Machine-learning estimates, not calculations

Task: estimate the ML-predicted r2SCAN+rVV10 result for PtF₄(010)/BeO(0001)B.
Answer: work of separation 1.22 J/m²

Task: estimate the ML-predicted r2SCAN+rVV10 result for P4/mmm CuAu(101) on P63/m LaBr3(11-20) (remark: this method failed a lab check: work of separation).
Answer: work of separation 0.44 J/m²